Neural-network predictions for real and hypothetical materials (not first-principles results):

When Al5GaV6 [Cmmm, no. 65] is calculated with ML-r²SCAN, the mean interband ε2 from 800 to 2500 nm is 25.5.

When Ga2IrLa [R-3m, no. 166] is calculated with ML-r²SCAN, the mean interband ε2 from 800 to 2500 nm is 30.2.

When Zn3V4Nb2C3 [P63/mcm, no. 193] is calculated with ML-r²SCAN, the mean interband ε2 from 800 to 2500 nm is 42.5.

We ran ML-r²SCAN on Ca2Pt4Ga3Sn [P-4m2] and found that its mean interband ε2 from 800 to 2500 nm is 47.4.

We ran ML-r²SCAN on Hf2Sc3Zn [P4/mmm] and found that its mean interband ε2 from 800 to 2500 nm is 37.0.

When Mn2Ga5Co2SnPd2 [P4mm] is calculated with ML-r²SCAN, the mean interband ε2 from 800 to 2500 nm is 33.2.

When IrHf3B2 [Pm, no. 6] is calculated with ML-r²SCAN, the mean interband ε2 from 800 to 2500 nm is 30.2.

We ran ML-r²SCAN+rVV10 on La3SrB4 [P63/mmc, no. 194] and found that its mean interband ε2 from 800 to 2500 nm is 26.7.

We ran ML-r²SCAN on SnInCoSr [R3m, no. 160] and found that its mean interband ε2 from 800 to 2500 nm is 24.0.

We ran ML-r²SCAN on CrIn2Te4 [P-3m1, no. 164] and found that its mean interband ε2 from 800 to 2500 nm is 4.4.

When Sn3AgLa3 [C2/m, no. 12] is calculated with ML-r²SCAN, the mean interband ε2 from 800 to 2500 nm is 24.1.

We ran ML-r²SCAN on ScSn8Pt2 [Immm] and found that its mean interband ε2 from 800 to 2500 nm is 64.4.

When Hf8CeP4N2 [P-1, no. 2] is calculated with ML-r²SCAN, the mean interband ε2 from 800 to 2500 nm is 33.7.

When Ga4NbTm2Te6S [C2/m, no. 12] is calculated with ML-r²SCAN+rVV10, the mean interband ε2 from 800 to 2500 nm is 5.6.

When GaPdSr2C [P21/m, no. 11] is calculated with ML-r²SCAN, the mean interband ε2 from 800 to 2500 nm is 15.8.

We ran ML-r²SCAN+rVV10 on SnY8Sb3Te4 [R-3m, no. 166] and found that its mean interband ε2 from 800 to 2500 nm is 0.7.

We ran ML-r²SCAN on PtRh4Si [C2/c] and found that its mean interband ε2 from 800 to 2500 nm is 80.8.

We ran ML-r²SCAN on Ga4Ag3Ba2Ge [P-4m2, no. 115] and found that its mean interband ε2 from 800 to 2500 nm is 39.7.

We ran ML-r²SCAN on PdCo3Hf4 [Pm, no. 6] and found that its mean interband ε2 from 800 to 2500 nm is 38.7.

We ran ML-r²SCAN on Cu9Fe4Ti2O3 [Imm2, no. 44] and found that its mean interband ε2 from 800 to 2500 nm is 39.3.

When Cs6Cd6P17 [I-43m, no. 217] is calculated with ML-r²SCAN, the mean interband ε2 from 800 to 2500 nm is 0.8.

When Au3PdIr2Ga4Y6Ba4 [P1, no. 1] is calculated with ML-r²SCAN, the mean interband ε2 from 800 to 2500 nm is 31.9.

We ran ML-r²SCAN on ZnInPd5 [C2221, no. 20] and found that its mean interband ε2 from 800 to 2500 nm is 38.9.

When Ga2Zr6B [P-62m, no. 189] is calculated with ML-r²SCAN, the mean interband ε2 from 800 to 2500 nm is 31.0.

When W3Nb4Pr2La4C2 [P-3m1, no. 164] is calculated with ML-r²SCAN, the mean interband ε2 from 800 to 2500 nm is 47.6.

When Co5Mo6Si2 [C2/m, no. 12] is calculated with ML-r²SCAN, the mean interband ε2 from 800 to 2500 nm is 60.7.

When ScPt9Zn2 [P4/mmm] is calculated with ML-r²SCAN, the mean interband ε2 from 800 to 2500 nm is 38.1.

When Zn2AuCu2AgHf2 [P-4m2, no. 115] is calculated with ML-r²SCAN, the mean interband ε2 from 800 to 2500 nm is 33.1.

When RuCrTa6 [I4/mmm, no. 139] is calculated with ML-r²SCAN, the mean interband ε2 from 800 to 2500 nm is 38.9.

When ZrCa3SrP [Fm-3m, no. 225] is calculated with ML-r²SCAN, the mean interband ε2 from 800 to 2500 nm is 20.2.

When Co2ThTe2 [I4/mmm, no. 139] is calculated with ML-r²SCAN+rVV10, the mean interband ε2 from 800 to 2500 nm is 10.3.

When CaSc3Pd4 [R-3m] is calculated with ML-r²SCAN, the mean interband ε2 from 800 to 2500 nm is 24.0.